Estimated by a model fitted to DFT

compound & space group & case & functional & remark & result \\
\hline
monoclinic HfO2 & P21/c & B on Hf's site next to Sc on Hf's site & ML-estimated DFT-HSE06 & - & binding energy (positive if they attract) (B_Hf(-2) + Sc_Hf(-1) → B_Hf–Sc_Hf(-3)) -0.19 eV \\
4H-SiC & P6$_3$mc & C-on-Si antisite defect complexed with Sb at the C position & estimated DFT-HSE06 & shallow levels aren't counted & transition level above valence band (+2/+1) 0.27 eV \\